trigonal Ta3InCN [P-3m1, #164] by ML-r2SCAN → lowest plasmon energy ħω_pl 18.9 eV
rhombohedral GaAl12 [R-3, #148] by ML-r2SCAN → lowest plasmon energy ħω_pl 15.6 eV
monoclinic Sr2AgSn2 [C2/m, #12] by ML-r2SCAN → lowest plasmon energy ħω_pl 11.3 eV
rhombohedral Ca2SnSe [R-3m, #166] by ML-r2SCAN → lowest plasmon energy ħω_pl 10.6 eV
tetragonal Nb2Ni9Te [P4/mmm, #123] by ML-r2SCAN → lowest plasmon energy ħω_pl 16.2 eV
rhombohedral FeCo4Ga3 [R-3m, #166] by ML-r2SCAN → lowest plasmon energy ħω_pl 17.4 eV
rhombohedral Sr2YGa9 [R-3m, #166] by ML-r2SCAN → lowest plasmon energy ħω_pl 13.0 eV
cubic Er3ZrGa4Co3Ag [F-43m, #216] by ML-r2SCAN → lowest plasmon energy ħω_pl 14.5 eV
tetragonal Pt5AlSi [P4/mmm, #123] by ML-r2SCAN → lowest plasmon energy ħω_pl 20.8 eV
HfSc3Ti12In4Co4 [P-4m2] by ML-r2SCAN → lowest plasmon energy ħω_pl 15.0 eV
orthorhombic CaPt2ZnAl [Imm2, #44] by ML-r2SCAN → lowest plasmon energy ħω_pl 12.0 eV
tetragonal SmCuSi [P4/nmm, #129] by ML-r2SCAN → lowest plasmon energy ħω_pl 14.8 eV
tetragonal BaZnCuGe2 [I-4m2, #119] by ML-r2SCAN → lowest plasmon energy ħω_pl 12.7 eV
tetragonal BaMg2Ag2 [I4/mmm, #139] by ML-r2SCAN → lowest plasmon energy ħω_pl 7.6 eV
Rh7Ir [P4/mmm] by ML-r2SCAN → lowest plasmon energy ħω_pl 9.0 eV
cubic Sc8Ru3PdFe4 [F-43m, #216] by ML-r²SCAN+rVV10 → lowest plasmon energy ħω_pl 11.6 eV